Estimates for ideal, clean interfaces

the FeGa$_{3}$(101)/BaBiO$_{3}$(111) interface was studied in ML-estimated r2SCAN+rVV10, where its W$_{sep}$ equals 2.56 J/m².
the RuO$_{2}$(100)/NbC(100) interface was studied in ML-estimated r2SCAN+rVV10, where its W$_{sep}$ equals 1.64 J/m².
the BAs(110)/TeO$_{3}$(01$\bar{1}$2) interface was studied in ML-estimated r2SCAN+rVV10, where its W$_{sep}$ equals 3.31 J/m².
the LaRh(010)/NbC(100) interface was studied in ML-estimated r2SCAN+rVV10, where its W$_{sep}$ equals 1.67 J/m².
Within ML-estimated r2SCAN+rVV10, the TiAl(101)–Si-terminated Mo$_{3}$Si(110) (A15 structure) interface (remark: this method has passed no lab check, and failed one on pairs that react) is found to have a W$_{sep}$ of 3.56 J/m².
the BaNb$_{4}$O$_{6}$(001)/MgO(100) interface was studied in ML-estimated r2SCAN+rVV10 (remark: this method failed a lab check: work of separation), where its W$_{sep}$ equals 1.91 J/m².
Within ML-estimated r2SCAN+rVV10, the TiSe$_{2}$(0001)/Ir(100) interface is found to have a W$_{sep}$ of 1.77 J/m².
the Rh$_{2}$P(110)/CuGaS$_{2}$(101) interface was studied in ML-estimated r2SCAN+rVV10 (remark: this method failed a lab check: work of separation), where its W$_{sep}$ equals 1.22 J/m².